Rough figures, taken from calculations and perturbed at random.

Using approximate HSE06, we find that the binding energy (positive if they attract) (between neutral defects) for the complex formed by a Ca dopant on a Zr site and a C dopant on an O site in monoclinic ZrO$_{2}$ (remark: the host may rearrange around Ca_Zr(0)) is about 5.01 eV.
For the P-on-Si defect in atomic layer 2 (site 4, next to 4 Si atoms) of the Si/amorphous Pt$_{0.50}$Si$_{0.50}$ junction, sample 2, the approximate r²SCAN (VASP, relaxed) segregation energy from the bulk is about -0.89 eV.
With the approximate HSE06 with spin–orbit coupling functional, the hole barrier from the first layer into the second for the interface of AlP$_{0.8125}$Sb$_{0.1875}$ with In$_{0.0625}$Al$_{0.6875}$Ga$_{0.25}$P (substrate: GaP(001)) works out to about 0.7 eV.
The approximate dielectric-dependent hybrid with spin–orbit coupling electron barrier from the first layer into the second for the interface of BaHf$_{0.75}$Ti$_{0.25}$O$_{3}$ with SrSnO$_{3}$ (substrate: BaHf$_{0.75}$Ti$_{0.25}$O$_{3}$(001)) (remark: this method failed a lab check: barrier for electrons) is -0.97 eV.
Evaluating the metastable transition level above valence band (+2/+1) for P on Si's site next to a vacancy of O in HfSiO4 (I41/amd) with approximate HSE06 gives 1.80 eV.
If you need the binding energy (positive if they attract) (between neutral defects) for the complex formed by a C dopant on a N site and a C dopant on a N site in sinoite (Si$_{2}$N$_{2}$O), approximate HSE06 gives about -0.17 eV.
The binding energy (positive if they attract) (between neutral defects) obtained with approximate HSE06 for O on N's site next to S on N's site in wurtzite AlN (P63mc) is about 1.47 eV.
System: the complex formed by a Li dopant on a Zn site and a Cl dopant on an O site in ZnO (remark: a level of Li_Zn(0) may be missing; Li_Zn probably holds its hole too weakly here); functional: approximate HSE06; binding energy (positive if they attract) (between neutral defects): about 2.84 eV.
Approximate PBE0 predicts the transition level above valence band (+5/+4) for the complex formed by a Si dopant on a Hf site and a N dopant on an O site in monoclinic HfO$_{2}$ (P2$_{1}$/c) (remark: N_O–Si_Hf(+5) can rearrange into a lower defect; N_O–Si_Hf(+4) has rearranged away from the named sites) to be about 0.6 eV.
Checked the approximate HSE06 migration barrier (in all three dimensions) for C hopping between interstitial positions in AlAs (2- charge state) and got 1.07 eV.
At the approximate r2SCAN level, the solute-vacancy binding energy (positive if they attract) for v$_{\mathrm{Ti}}$-mediated Ag$_{\mathrm{Ti}}$ diffusion in hcp Ti is about 0.17 eV.
The approximate HSE06 value of the metastable transition level above valence band (+2/+1) for Al on Ga's site next to interstitial Ga in wurtzite GaN (P63mc) (remark: the host may rearrange around Al_Ga–Ga_i(+1)) is 1.98 eV.
Evaluating the migration barrier (along [0 0 1]) for Cu hopping between interstitial positions in polar orthorhombic HfO$_{2}$ (2+ charge state, unpaired electrons: 1) with approximate HSE06 gives 2.15 eV.
